# Neural-network predictions for materials that may not exist

compound & space group & functional & bulk resistivity at room temperature [micro-ohm cm] \\
\hline
hexagonal VOsN$_2$ (vanadium osmium nitride) & P$\bar{6}$m2 & ML-DFT (r2SCAN) & 12.7 \\
La4FeGa & P-1 & ML-DFT (r2SCAN) & 248 \\
trigonal SiCu$_5$Ti$_6$ & P$\bar{3}$m1 & ML-DFT (r2SCAN) & 103 \\
rhombohedral Ba$_2$NiGe (barium nickel germanide) & R3m & ML-DFT (r2SCAN) & 67 \\
monoclinic BaMg$_3$Hg$_2$ intermetallic & C2/m & ML-DFT (r2SCAN) & 44.6 \\
trigonal TiNiMg$_5$ intermetallic & P3m1 & ML-DFT (r2SCAN) & 26.0 \\
tetragonal ordered Mg$_{3.5}$Zn$_{1.5}$Ga$_9$ & P4/mmm & ML-DFT (PBEsol) & 13.9 \\
trigonal GaB$_2$ (gallium boride) & P$\bar{3}$m1 & ML-DFT (r2SCAN) & 5.5 \\
cubic Ga$_4$Sn$_6$Pd$_5$ intermetallic & Fm$\bar{3}$m & ML-PBEsol + spin-orbit coupling & 22.4 \\
orthorhombic scandium disilicide (ScSi$_2$) & Cmc2$_1$ & ML-DFT (r2SCAN) & 22.5 \\
Sc5Si6Ge4Pt5 & Cc & ML-DFT (r2SCAN) & 72 \\
triclinic Mg$_3$InAg$_{13}$Pt$_2$ intermetallic & P1 & ML-DFT (r2SCAN) & 6.7 \\
Y2Sc3Se6 & C2/m & ML-DFT (r2SCAN) & 37.1 \\
monoclinic Ir$_3$Ge$_2$Te & P2$_1$/c & ML-DFT (r2SCAN) & 36.8 \\
orthorhombic Al$_4$Co$_6$Si$_7$W$_9$C$_3$ & Cmcm & ML-DFT (r2SCAN) & 63 \\
monoclinic TaTeSe & Cm & ML-DFT (r2SCAN) & 132 \\